Estimates for ideal, clean interfaces

Compound & Functional & Remark & W$_{sep}$ [J m-2] \\
\hline
film of Ti(0001) on FeSi-structured RhSi(001) & surrogate r2SCAN+rVV10 & this method has passed no lab check, and failed one on pairs that react & 4.3 \\
film of tetragonal RbN$_{3}$(101) on tetragonal SnO$_{2}$(100) & surrogate r2SCAN+rVV10 & - & 0.7 \\